These calculated values have been blurred a little, so none is exact.

For the ΔEm for 3D migration for Ti migration by the vacancy mechanism in GaP (F-43m, zinc-blende, on Ga's site, paired with a vacancy of Ga, charge -2), the approximate HSE06 value is 1.65 eV.
The approximate HSE06 number for the migration barrier within the (0 0 1) plane of Ca migration by the interstitial mechanism in InGaAs2 (P-4m2, ordered zinc-blende, charge +2) is about 1.43 eV.
For Ag migration by the interstitial mechanism in LaAlO3 (R-3c, rhombohedral, charge +1), the approximate HSE06 ΔEm for 3D migration is 1.2 eV.
In the case of As migration by the vacancy mechanism in Si (Fd-3m, diamond-cubic, on Si's site, paired with a vacancy of Si, charge 0, unpaired electrons: 1), the ΔEm for 3D migration from approximate r2SCAN is 1.25 eV.
Question: For diffusion of Zr-site Ge via Zr vacancies in monoclinic ZrO2 (4- charge state), what is the migration barrier Em in the [0 0 1] direction in approximate HSE06? Answer: 2.82 eV.
This section concerns diffusion of Ru-site Ga via Ru vacancies in hcp Ru, whose ΔEm for 3D migration in approximate r2SCAN is about 2.53 eV.
[approximate r2SCAN] The ΔEm for 3D migration for Pt hopping between interstitial positions in 3C-SiC (neutral charge state) is about 2.3 eV.
In the case of Fe hopping between interstitial positions in polar orthorhombic HfO2 (3+ charge state, unpaired electrons: 1) (remark: If the spin changes on the way, to 5 unpaired electrons, the barrier in r2SCAN could be as low as 2.20 eV; If the spin changes on the way, to 5 unpaired electrons, the barrier in HSE06 could be as low as 2.04 eV; If the spin changes on the way, to 3 unpaired electrons, the barrier in r2SCAN in the smaller cell could be as low as 2.30 eV), the migration barrier Em in the [0 0 1] direction from approximate HSE06 is 3.5 eV.
Within approximate r2SCAN, the migration barrier within the (0 0 1) plane for Zr hopping between interstitial positions in wurtzite BeO (2+ charge state) (remark: If the spin changes on the way, to 2 unpaired electrons, the barrier in r2SCAN could be as low as 1.98 eV) comes to about 2.65 eV.
In this work, the ΔEm for 3D migration for Si hopping between interstitial positions in zinc-blende ZnTe (2+ charge state) at the approximate HSE06 level is 1.49 eV.
